Crystal; Symmetry; Method; Result
4H-SiC(000-1) with a Ti3Au overlayer; -; ML-r²SCAN; interfacial energy 1.2 J/m²
monolayer PbI2 on Pd(111); -; ML-r2SCAN+rVV10; work of adhesion W_adh for rigid separation 1.1 J/m²
Co2GeAs; Pnma, no. 62; ML-GGA-PBEsol; enthalpy of formation -0.3 eV per atom
CdCeF6; P-31m, no. 162; ML-r2SCAN+rVV10; enthalpy of formation -3.4 eV per atom